Surrogate-model predictions

Task: estimate the surrogate r2SCAN+rVV10 result for TaSe3(10-1)/Ge2As2Te5(0001) (remark: this method failed a lab check: work of separation).
Answer: work of separation 0.24 J/m²